Machine-learning estimates, not calculations

formula, functional, remark, result
tetragonal Bi2O2Te (101) with a trigonal La2O3 (0001) overlayer, surrogate r2SCAN+rVV10, -, work of separation (WoS) 0.5 J/m^2
Hf (0001) on ZrN (001) (rock salt type), surrogate r2SCAN+rVV10, "this method has passed no lab check, and failed one on pairs that react", interfacial cleavage energy 2.9 J/m^2
monoclinic Ti8Se3 (001) with a cubic PrH2 (111) overlayer, surrogate r2SCAN+rVV10, -, work of separation (WoS) 1.8 J/m^2
orthorhombic GeSe (100) with a CsCl-type PrMg (100) overlayer, surrogate r2SCAN+rVV10, this method failed a lab check: work of separation, work of separation (WoS) 2.2 J/m^2
tetragonal BaTe3 (101) with a face-centered cubic Au (100) overlayer, surrogate r2SCAN+rVV10, this method failed a lab check: work of separation, work of separation (WoS) 1.1 J/m^2
I4/m Ti5Se4(100) on I4/mcm Nb5Si3(110), surrogate r2SCAN+rVV10, -, work of separation (WoS) 2 J/m^2
P-3m1 ZrTe2(0001) on Pnma IrSi(011), surrogate r2SCAN+rVV10, -, work of separation (WoS) 0.7 J/m^2
Cu (111) on C-terminated Ti3AlC (001) (antiperovskite type), surrogate r2SCAN+rVV10, "this method has passed no lab check, and failed one on pairs that react", interfacial cleavage energy 2.8 J/m^2
tetragonal SrAu2O4 (100) with an orthorhombic Ag2SeO4 (001) overlayer, surrogate r2SCAN+rVV10, -, work of separation (WoS) 1.6 J/m^2
cubic YP (100) with a tetragonal Pt2Si (101) overlayer, surrogate r2SCAN+rVV10, -, work of separation (WoS) 1.9 J/m^2
hexagonal Cd (0001) with a rhombohedral Pt3Te4 (0001) overlayer, surrogate r2SCAN+rVV10, -, work of separation (WoS) 0.7 J/m^2
Fm-3m PbS(100) on P4/nmm BaHBr(001), surrogate r2SCAN+rVV10, -, work of separation (WoS) 0.2 J/m^2